Compound & Symmetry & System & Method & Ionization potential (IP) [eV] \\
\hline
C₅Mn₃O₂₀V₇ & #12 & (001) facet & ML-r2SCAN+U & 4.9 \\
CaLu₂S₅SeZr & #1 & (110) facet & ML-r2SCAN+rVV10 & 6.0 \\
NaZnScS3 & Cmcm & (010) surface & ML-r2SCAN+rVV10 & 4.2 \\
BaRaNb4O12 & P1 & (011) surface & ML-r²SCAN & 6.3 \\
Ag₂AsMo₂O₁₂Sb & #2 & (11̄1) facet & ML-r²SCAN & 6.8 \\
BaO₁₀W₃ & #14 & (100) facet & ML-r²SCAN & 7.6 \\
Se₅Sr₂Y₂ & #10 & (112̄) facet & ML-r2SCAN+rVV10 & 5.1 \\
cubic double perovskite GaO₆SbSr₂ & - & (311) facet & ML-r²SCAN & 5.0 \\
Rb2NaGdH6 & Fm-3m & (110) surface & ML-r²SCAN & 4.9 \\
Mg3Sc3Ti3AlO15 & R-3 & (21-34) surface & ML-r2SCAN+rVV10 & 6.3 \\
Au₂BaSe₂ & #141 & (112) facet & ML-r²SCAN & 5.1 \\
AgCuPtS2 & P21/c & (100) surface & ML-r2SCAN+rVV10 & 5.1 \\
Be₃Se₂Te & #119 & (116) facet & ML-r2SCAN+rVV10 & 5.9 \\
AgZn2F6 & P42/mnm & (301) surface & ML-r2SCAN+U & 7.9 \\
BrNSn & #29 & (010) facet & ML-r²SCAN & 7.2 \\
BeMgSe₂ & #129 & (201) facet & ML-r²SCAN & 5.7 \\
La₄O₁₂Ti₃ & #147 & (0001) facet & ML-r²SCAN & 5.5 \\
N₂SZn & #26 & (110) facet & ML-r²SCAN & 5.8 \\
Ag₃Cl₁₂KPd₂ & #2 & (110) facet & ML-r²SCAN & 6.9 \\
PdPt₄Se₅ & #131 & (105) facet & ML-r²SCAN & 5.5 \\
KNaUSiO6 & P42/m & (101) surface & ML-r²SCAN & 5.4 \\
CuHfSnO5 & Cc & (11-2) surface & ML-r2SCAN+rVV10 & 6.2 \\
CuHfInSe₃ & #63 & (334) facet & ML-r2SCAN+rVV10 & 5.0 \\
O₆TaVZr & #102 & (110) facet & ML-r2SCAN+rVV10 & 5.0 \\